# ML estimates for possibly hypothetical materials (not first-principles results)

* orthorhombic AgNi5Sc6 (space group Cmmm, orthorhombic): ML-r²SCAN predicted energy band gap 0.00 eV
* amorphous Si51Se34S15: ML-HSE (remark: a learned potential made the glass) predicted bandgap energy with band tails omitted 2.48 eV
* Sc3Zn7Si3Pd9 (space group Fm-3m): ML-r²SCAN bare plasma frequency ω_pl 3.31 eV
* TaTi35N19 (space group Cm), neutral N vacancy, N-rich: ML-r²SCAN formation energy 3.64 eV
* PaBr2Cl2 (space group Cmmm): ML-r2SCAN+rVV10 effective mass of a hole (m*_h) 17.5 m_e
* tetragonal SnAg2Ca5 (space group I4/mcm, tetragonal): ML-r²SCAN formation energy from the elements -0.43 eV per atom
* triclinic C12Li13N5O2S (space group P-1, triclinic): ML-HSE predicted energy band gap 3.54 eV
* amorphous hafnium scandium zirconium oxide (Hf0.41Sc0.32Zr0.27O1.84): ML-r2SCAN+rVV10 (remark: a learned potential made the glass) density (d) 6.78 g cm⁻³
* ScCu4Au (space group F-43m), (100) surface: ML-r²SCAN work function Φ 4.46 eV
* amorphous HfSrAlON (17.2 at.% Hf, 15.5 at.% Sr, 10.3 at.% Al, 40.5 at.% O and 16.5 at.% N): ML-r2SCAN+rVV10 (remark: a learned potential made the glass) elastic modulus (E) 97 GPa
* Ti4Rh5Zn (space group P4/mmm), (110) surface: ML-r²SCAN work function Φ 4.38 eV
* W (space group Im-3m), dilute Sr solute: ML-r²SCAN solution enthalpy referenced to the pure solute element 6.27 eV
* amorphous Ti48La29Ge17Ta6 oxide: ML-r2SCAN+rVV10 (remark: a learned potential made the glass) energy of formation ΔE_f -3.20 eV per atom
* La (space group P63/mmc), dilute Mo solute: ML-r²SCAN solution enthalpy referenced to the pure solute element 1.47 eV
* Cs2PtCl6(110) (Fm-3m)/SnO2(100) (P42/mnm) junction: ML-r2SCAN+rVV10 (remark: this method failed a lab check) work per unit area to separate the interface into two free surfaces 0.21 J/m²
* rhombohedral MoNb2Na2S6(01-12) surface (space group R32, rhombohedral): ML-r²SCAN valence band maximum below the vacuum level 4.01 eV